Within ML-r2SCAN, a ZrB12/6H-SiC(0001) Schottky junction is found to have an interface energy per unit area of 1.35 J/m^2. a P4/mmm MnGa(001)/R-3m Bi2Te2Se(0001) stack was studied in ML-r2SCAN+rVV10 (remark: this method failed a lab check), where its interface separation energy equals 1.40 J/m^2. an I-42d AgInSe2(110)/R-3m RbLuSe2(10-14) stack was studied in ML-r2SCAN+rVV10 (remark: this method failed a lab check), where its interface separation energy equals 0.53 J/m^2. monolayer InSe on TaN(110) was studied in ML-r2SCAN+rVV10 with HSE06 band edges (remark: this method failed a lab check), where its barrier height Φ_Bn equals 0.99 eV. Within ML-r2SCAN, PtSc4C2 (Cmcm, #63) is found to have a bulk modulus K of 125 GPa. A neutral Se vacancy (V_Se) in Sc2BaSe4 (P2/m, #10) (Se-rich limit) was studied in ML-r2SCAN, where its E_form equals 3.87 eV. V2Ta6Rb9O29 (C2, #5) was studied in ML-r2SCAN+U, where its bulk modulus K equals 46.3 GPa. a GaZn2Pt4Ti(001) slab (Cm, #8) was studied in ML-r2SCAN, where its work function φ equals 4.56 eV. Within ML-r2SCAN, SbCuP2Te6 (R-3, #148) is found to have an optical dielectric constant calculated with r2SCAN of 16.4. Within ML-RPBE, a NdZrScB2Ru5(0001) slab (P-3m1, #164) is found to have an E_ads of CO (RPBE) of -2.38 eV. Al3IO6 (Ia-3, #206) was studied in ML-r2SCAN+U, where its bulk modulus K equals 190 GPa. ordered K1.5Na0.5HfO4 (P-3m1, #164) was studied in ML-r2SCAN+U, where its effective hole mass equals 5.3 m₀.